None of the values below was calculated or measured; each is a machine-learned estimate of what the named method would yield. Some random noise has been added.

[ML-estimated r²SCAN] The relaxed separation work for the Pt₃Sn(111)/wolframite-type InTaO₄(010) junction incorporating Cl at a dose of 5.4e14 cm^-2 (remark: not checked against measurements) is 0.1 J m⁻².
Method: ML-estimated r²SCAN; property: segregation energy per dopant atom; structure: the Ru interstitial at the plane of contact between PdGa₅ and Si(110) (remark: an idealized interface); value: about -2.0 eV.
Next is the complex formed by a Pd substitutional and a Ru interstitial defect in germanium, where ML-estimated HSE06 puts the pairing energy (positive = bound) for neutral pair from neutral constituents at about 2.1 eV.
For a nearest-neighbor La_Ca–Cl_i pair in cubic CaF2 (No. 225), ML-estimated HSE06 gives the pairing energy for neutral defects (isolated defects minus complex) as 7.3 eV.
System: the Fe_i defect bound to a vacancy decorated with three In on adjacent substitutional sites in Si-I (remark: all defects neutral); functional: ML-estimated HSE06; incremental interstitial binding energy: 2.1 eV.
The ML-estimated r²SCAN prediction for the segregation energy (dopant energy at the best interface site minus that inside the semiconductor) of one F atom in an interstitial position at the plane of contact between TaIr₃ and Si(110) (remark: an idealized interface) is -2.0 eV.
In this work, the segregation energy per atom (most stable interface position minus a position inside the semiconductor) for Al at an interstitial site located at the Si(110)/NiSi₂ boundary (remark: an idealized interface) at the ML-estimated r²SCAN level is about -0.9 eV.
ML-estimated HSE06 | the Nb-Ni pair (Nb_Ge–Ni_i) in α-Ge | binding energy (positive if they attract) (between neutral defects) | 2.1 eV
For the work of adhesion (energy per area to part the interface into relaxed surfaces, leaving the impurity where the energy is lower) of the Ba(110)/calcium hexaboride-type LaB₆(111) junction incorporating 2.12 ML of B (remark: this method has passed no lab check, and failed one on pairs that react), ML-estimated r2SCAN+rVV10 yields about 2.3 J m⁻².
Checked the ML-estimated HSE06 sequential binding energy (energy with which the preformed neutral cluster holds one further neutral interstitial) for a complex of one vacancy and three Ga on adjoining lattice sites in diamond-cubic Ge (Fd-3m) after capturing the Ni_i defect and got 2.50 eV.
When the Na(110)/bixbyite-type Sc₂O₃(110) interface with B at 11.7 atoms per nm² (remark: this method failed a lab check: a work of adhesion's change between two substrates) is treated with ML-estimated r2SCAN+rVV10, the relaxed separation work (lower of the values for leaving the impurity on the film or on the substrate) is 1.3 J m⁻².
Q: What is the ML-estimated HSE06 binding energy of the complex (positive = bound) for neutral defects for the C interstitial adjacent to the Ni interstitial in gallium nitride? A: 3.2 eV.
